However they are worded, all statements below give machine-learned estimates of the named method's results, not calculations or measurements. Some random noise has been added.

Entry for the nearest-neighbour configuration of one S atom adsorbed on the sheet and the As-on-S substitution in WS2 monolayer: ML-HSE06 neutral binding energy (referenced to the two isolated neutral defects, positive if pairing is favoured) = 1.18 eV.
For a vacancy of O next to Ca on Ce's site in ceria (CeO2) (Fm-3m), the E_b for neutral pair from neutral constituents (positive = bound) at the ML-HSE06 level of theory is 2.9 eV.
For the binding energy (positive = bound) for neutral defects of a complex of cobalt replacing aluminum and a missing nitrogen atom in 2H-AlN, ML-HSE06 yields 2.0 eV.
We consider a pair made of phosphorus incorporated on the oxygen sublattice and ruthenium incorporated on the titanium sublattice (P_{O}–Ru_{Ti}) in anatase titanium dioxide, for which the ML-HSE06 binding energy (positive if they attract) (between neutral defects) is 1.8 eV.
For the association energy (positive means attraction) for neutral defects for the Ag_i-Pd_Ge associate in rutile germanium dioxide (P42/mnm, No. 136), the ML-HSE06 value is about 3.2 eV.
